Task: estimate the ML-HSE06 hybrid DFT result for K10Te2Mo3O20 (I4mm).
Answer: estimated bandgap energy 4.06 eV